{"compound": "anti-ThCr2Si2-type Gd2BiO2 (001) on top of orthorhombic Sn2S3 (001)", "method": "ML-r2SCAN+rVV10 with HSE06 band edges", "remark": "this method failed a lab check; 4f levels left out", "n-type Schottky barrier [eV]": 0.48}
{"compound": "Rh2ScRb9O9", "space_group": "P1", "method": "ML-HSE06+D3", "predicted VBM–CBM gap [eV]": 2.21}
{"compound": "Mo2Pd3", "space_group": "R-3", "system": "(10-11) face", "method": "ML-DFT (r2SCAN)", "γ_surf [J/m²]": 2.09}
{"compound": "IrCo/SiO2", "method": "ML-DFT (r2SCAN)", "remark": "a learned potential made the glass", "unrelaxed Wad [J/m²]": 0.78}
{"compound": "largely disordered Cu3Ba/Al2O3", "method": "ML-DFT (r2SCAN)", "remark": "a learned potential made the glass", "unrelaxed Wad [J/m²]": 2.16}
{"compound": "AlCs2BS4", "space_group": "I-4", "system": "paired Al-on-B and B-on-Al antisites, charge: 0", "method": "ML-DFT (r2SCAN)", "ΔE for site exchange of a nearby atom pair [eV]": 0.18}
{"compound": "SnPb2Al2Si2O13", "space_group": "P312", "method": "ML-DFT (r2SCAN)", "shear modulus [GPa]": 78}
{"compound": "Bi2O3", "space_group": "C2/m", "system": "O vacancy", "method": "ML-r2SCAN with HSE06 band edges", "remark": "further charges may be stable", "acceptor ionization energy (0/−1) [eV]": 2.49}